Estimated by a model fitted to DFT

estimated r2SCAN gives the interstitial Cr atom in charge state +2 in bulk 2H-WS2 a migration enthalpy of 1.09 eV. surrogate HSE06 gives the O_i defect as a nearest neighbour of Y at a site normally held by Hf in monoclinic HfO2 a E_B (neutral) of 1.08 eV. ML-HSE06 gives a Cu atom at an interstitial site next to interstitial Cu in zinc-blende AlAs (remark: shallow levels aren't counted) an energy of the +2/0 transition below the conduction band bottom of 0.68 eV. surrogate HSE06 predicts that an Al_Sn substitution paired with S at an O site in rutile SnO2 has a charge-neutral pair binding energy of 1.24 eV. ML-estimated HSE06 gives the Fe_Al-Mo_Al pair in α-Al2O3 in R-3c (remark: shallow levels aren't counted) a +2/+1 transition level relative to the CBM (downward) of 5.44 eV. surrogate HSE06 gives a complex of copper in place of one boron atom and a vacant boron site in h-BN in P63/mmc an energy released by the reaction Cu_B(-2) + v_B(-1) → Cu_B–v_B(-3) of 0.01 eV. ML-estimated HSE06 predicts that Sc on Zr's site next to interstitial K in monoclinic ZrO2 in P21/c (remark: shallow levels aren't counted) has a +1/0 thermodynamic level (from VBM) of 0.42 eV. ML-HSE06 gives a complex of substitutional Mo on the Ga sublattice and a Mo atom occupying a Ga site in β-Ga2O3 (remark: shallow levels aren't counted) a location of ε(+3/+2) above the valence band edge of 1.71 eV. ML-r2SCAN predicts that Cl in interstitial configuration in the -1 charge state in rock-salt MgO has a migration barrier of 1.46 eV. ML-estimated HSE06 gives a complex of Al in place of one Si atom and an As atom occupying a C site in 4H-SiC a binding energy for E_F pinned at the conduction band's bottom of 0.53 eV. ML-HSE06 predicts that Ga on the Be sublattice immediately neighbouring F on the O sublattice in wurtzite BeO (remark: shallow levels aren't counted) has a transition level above valence band (+2/0) of 5.56 eV. ML-estimated HSE06 predicts that As on N's site next to Br on N's site in wurtzite GaN in P63mc has a binding energy (positive if they attract) (between neutral defects) of 0.17 eV.